A fitted model's guesses (not simulated directly).

formula; space group; functional; result
MgMnSiO4; Pnma; ML-r2SCAN+U and HSE06; electronic permittivity 2.93
triclinic Ca₇CdO₁₂Zr₂; P1̄, No. 2; ML-r2SCAN meta-GGA; electronic permittivity by r2SCAN 3.78
trigonal Ag₂H₆KRb₃; P3̄m1, No. 164; ML-HSE06 hybrid DFT; electronic permittivity 2.91
Ca3MgNb2O9; P-3m1; ML-r2SCAN meta-GGA; electronic permittivity 4.35